Tl(0001) on a LiCl(001) substrate by ML-r²SCAN+rVV10 (remark: this method failed a lab check) → work of adhesion (capped at twice the metal surface energy) 0.250 J/m²
MgTlP4O12 (C2/c), at 300 K by ML-r2SCAN → lattice component of thermal conductivity (κ_l) 1.06 W m⁻¹ K⁻¹
InRhTm (P-62m) by ML-r2SCAN → theoretical density 10.5 g cm⁻³
Ag4CaGe (F-43m) by ML-r2SCAN → Im(ε) at 633 nm 30.3